| Formula | Method | Remark | Young's modulus [GPa] |
|---|---|---|---|
| a-Sn₀.₁₄Ge₀.₄₉Te₀.₀₉Se₀.₂₈ | ML-r2SCAN+rVV10 | a learned potential made the glass | 40.7 |